Estimated by a model fitted to DFT

{"formula": "β-silicon nitride", "case": "C atom occupying a N lattice site complexed with a S atom occupying a N lattice site", "xc": "ML-estimated HSE06", "binding energy (positive if they attract) (C_N(+1) + S_N(+1) → C_N–S_N(+2)) [eV]": -0.28}
{"formula": "zinc-blende SiGe", "sg": "F-43m", "case": "Na on Ge's site next to P on Ge's site, an ordered alloy", "xc": "ML-estimated HSE06", "remark": "shallow levels aren't counted", "transition level below conduction band (0/-1) [eV]": 0.56}
{"formula": "wurtzite gallium nitride", "case": "P atom occupying a Ga lattice site complexed with a Te atom occupying a N lattice site", "xc": "ML-estimated HSE06", "remark": "shallow levels aren't counted", "transition level above valence band (+3/+1) [eV]": 1.99}
{"formula": "ceria (CeO2)", "sg": "Fm-3m", "case": "Lu on Ce's site next to interstitial H", "xc": "ML-HSE06", "binding energy (positive if they attract) (Lu_Ce(0) + H_i(+1) → Lu_Ce–H_i(+1)) [eV]": 0.4}